Machine-learning estimates, not calculations

ML-predicted DFT-HSE06 gives a Hf vacancy defect next to Al substituting for Hf in monoclinic hafnium oxide (P21/c, No. 14) (remark: shallow levels aren't counted) a (0/−1) acceptor level above the valence band of 1.23 eV.
ML-predicted DFT-HSE06 predicts that vanadium at an interstitial site next to Al substituting for Ga in wurtzite gallium nitride (P63mc, No. 186) has a complex binding energy (positive if bound) for Al_{Ga}× + vanadium_{i}•• → (Al_{Ga}–vanadium_{i})•• of 0.02 eV.
surrogate DFT-HSE06 predicts that F on O's site next to interstitial Fe in Cu2O (Pn-3m) (remark: shallow levels aren't counted) has a (+1/0) donor level below the conduction band of 0.85 eV.
ML-predicted DFT-HSE06 gives vanadium at an interstitial site next to C substituting for O in β-gallium oxide (C2/m, No. 12) a complex binding energy (positive if bound) for Fermi level at the host's own trapped hole's level of -2.83 eV.